## a-SiO2/a-HfO2 interface with Lu–P oxide interlayer (cation ratio 75:25)
ML-r2SCAN meta-GGA results
remark: a learned potential made the glass; this method failed a lab check; the HfO2 is largely crystalline
shift in threshold voltage: -0.247 V

## a-SiO2/a-HfO2 interface with Pb–Sr oxide interlayer (cation ratio 75:25)
ML-r2SCAN meta-GGA results
remark: a learned potential made the glass; this method failed a lab check; the HfO2 is largely crystalline
shift in threshold voltage: -1.012 V

## a-SiO2/a-HfO2 interface with AcO_x interlayer (Ac dose 3.6×10¹⁴ cm⁻²)
ML-r2SCAN meta-GGA results
remark: a learned potential made the glass; this method failed a lab check; the HfO2 is largely crystalline
shift in threshold voltage: -0.599 V

## a-SiO2/a-HfO2 interface with Y–Ta oxide interlayer (cation ratio 75:25)
ML-r2SCAN meta-GGA results
remark: a learned potential made the glass; this method failed a lab check; the HfO2 is largely crystalline
shift in threshold voltage: -0.284 V

## amorphous SiO2/HfO2 with an oxide layer of 75% Ho and 25% V
ML-r2SCAN meta-GGA results
remark: a learned potential made the glass; this method failed a lab check; the HfO2 is largely crystalline
shift in threshold voltage: -0.262 V

## a-SiO2/a-HfO2 interface with HoO_x interlayer (Ho dose 3.6×10¹⁴ cm⁻²)
ML-r2SCAN meta-GGA results
remark: a learned potential made the glass; this method failed a lab check; the HfO2 is largely crystalline
shift in threshold voltage: -0.340 V

## a-SiO2/a-HfO2 interface with Ba–Li oxide interlayer (cation ratio 75:25)
ML-r2SCAN meta-GGA results
remark: a learned potential made the glass; this method failed a lab check; the HfO2 is largely crystalline
shift in threshold voltage: -1.304 V

## amorphous SiO2/HfO2 with an oxide layer of 75% Sc and 25% Y
ML-r2SCAN meta-GGA results
remark: a learned potential made the glass; this method failed a lab check; the HfO2 is largely crystalline
shift in threshold voltage: -0.188 V

## amorphous SiO2/HfO2 with an oxide layer of 75% Dy and 25% B
ML-r2SCAN meta-GGA results
remark: a learned potential made the glass; this method failed a lab check; the HfO2 is largely crystalline
shift in threshold voltage: -0.310 V

## amorphous SiO2/HfO2 with an oxide layer of 50% In and 50% Na
ML-r2SCAN meta-GGA results
remark: a learned potential made the glass; this method failed a lab check; the HfO2 is largely crystalline
shift in threshold voltage: -0.976 V

## a-SiO2/a-HfO2 interface with Ga–B oxide interlayer (cation ratio 75:25)
ML-r2SCAN meta-GGA results
remark: a learned potential made the glass; this method failed a lab check; the HfO2 is largely crystalline
shift in threshold voltage: 0.097 V

## a-SiO2/a-HfO2 interface with Te–Mo oxide interlayer (cation ratio 75:25)
ML-r2SCAN meta-GGA results
remark: a learned potential made the glass; this method failed a lab check; the HfO2 is largely crystalline
shift in threshold voltage: -0.792 V

## a-SiO2/a-HfO2 interface with Be–Cs oxide interlayer (cation ratio 75:25)
ML-r2SCAN meta-GGA results
remark: a learned potential made the glass; this method failed a lab check; the HfO2 is largely crystalline
shift in threshold voltage: -0.551 V

## a-SiO2/a-HfO2 (oxide layer: 50% Al + 50% Y, 3.6×10¹⁴ cations/cm²)
ML-r2SCAN meta-GGA results
remark: a learned potential made the glass; this method failed a lab check; the HfO2 is largely crystalline
shift in threshold voltage: -0.171 V

## amorphous SiO2/HfO2 with an oxide layer of 75% Ag and 25% In
ML-r2SCAN meta-GGA results
remark: a learned potential made the glass; this method failed a lab check; the HfO2 is largely crystalline
shift in threshold voltage: -0.812 V

## a-SiO2/a-HfO2 interface with Tb–La oxide interlayer (cation ratio 75:25)
ML-r2SCAN meta-GGA results
remark: a learned potential made the glass; this method failed a lab check; the HfO2 is largely crystalline
shift in threshold voltage: -0.477 V